Rough figures, taken from calculations and perturbed at random.

With exchange and correlation described by approximate PBE0, the E_bind ((La(Zr)-v(O))^{-1} formed from La(Zr)^{-1} + v(O)^{0}, isolated defects minus complex) for a lanthanum–vacancy defect pair (La(Zr)–v(O)) in baddeleyite (ZrO2) is about 0.45 eV.
The E_bind (EF at the CBM, isolated defects minus complex) that approximate hybrid DFT (HSE06) assigns to N on O's site next to a vacancy of O in HfSiO4 (I41/amd) (remark: some electrons of v_O(-3) may be the host's own) is -0.82 eV.
Based on approximate hybrid DFT (HSE06), the E_bind ((B(Si)-v(Si))^{0} formed from B(Si)^{0} + v(Si)^{0}, isolated defects minus complex) for a boron–vacancy defect pair (B(Si)–v(Si)) in β-SiC (remark: B_Si–v_Si(0) can rearrange into a lower defect; B_Si–v_Si can rearrange into a lower defect; v_Si can rearrange into a lower defect) is estimated at about 0.8 eV.
Modelling a fluorine–molybdenum defect pair (F(O)–Mo(In)) in bixbyite In2O3 with approximate hybrid DFT (HSE06), one finds that the E_bind ((F(O)-Mo(In))^{+2} formed from F(O)^{+1} + Mo(In)^{+1}, isolated defects minus complex) is -0.71 eV.
The approximate DFT (r2SCAN) E_bind ((Al(Sc)-Zr(Sc))^{-1} formed from Al(Sc)^{0} + Zr(Sc)^{-1}, isolated defects minus complex) for Al on Sc's site next to Zr on Sc's site in cubic Sc2O3 (Ia-3) is about 0.2 eV.
Here the E_bind ((Ge(La)-v(La))^{-4} formed from Ge(La)^{-1} + v(La)^{-3}, isolated defects minus complex) for a germanium–vacancy defect pair (Ge(La)–v(La)) in hexagonal La2O3 (P-3m1) (remark: the host may rearrange around Ge_La–v_La(-4); Ge_La–v_La(-4) may not be converged; Ge_La–v_La can rearrange into a lower defect) is given by approximate DFT (r2SCAN) as about 0.1 eV.
The value we adopt for the approximate hybrid DFT (HSE06) E_bind (EF at the CBM, isolated defects minus complex) of a carbon–germanium defect pair (C(N)–Ge(Ga)) in wurtzite GaN (P6_3mc) is about 1.05 eV.
In this work, the E_bind ((Lu(Hf)-Li(i))^{+1} formed from Lu(Hf)^{0} + Li(i)^{+1}, isolated defects minus complex) for Lu on Hf's site next to interstitial Li in monoclinic HfO2 (P21/c) at the approximate hybrid DFT (HSE06) level is about 0.1 eV.
Turning to Ge on Al's site next to Hf on Al's site in α-Al2O3 (R-3c) (remark: some electrons of Ge_Al–Hf_Al(-4) may be the host's own; Ge_Al–Hf_Al(-4) may not be converged; the host may rearrange around Ge_Al–Hf_Al(-4); some electrons of Ge_Al(-3) may be the host's own), the approximate PBE0 E_bind ((Ge(Al)-Hf(Al))^{-4} formed from Ge(Al)^{-3} + Hf(Al)^{-1}, isolated defects minus complex) amounts to 1.63 eV.
For Zn on Ga's site next to interstitial Ga in wurtzite GaN (P63mc) (remark: Zn_Ga–Ga_i(+2) has rearranged away from the named sites), the E_bind ((Zn(Ga)-Ga(i))^{+2} formed from Zn(Ga)^{-1} + Ga(i)^{+3}, isolated defects minus complex) at the approximate hybrid DFT (HSE06) level of theory is 3.24 eV.
In the approximate hybrid DFT (HSE06) description of a carbon–fluorine defect pair (C(O)–F(i)) in monoclinic ZrO2 (P2_1/c) (remark: C_O–F_i can rearrange into a lower defect; F_i can rearrange into a lower defect), the E_bind (EF at the CBM, isolated defects minus complex) is -0.02 eV.
Approximate hybrid DFT (HSE06) predicts the E_bind (EF at the VBM, isolated defects minus complex) for a silver–chlorine defect pair (Ag(Zn)–Cl(S)) in zincblende ZnS to be 0.68 eV.
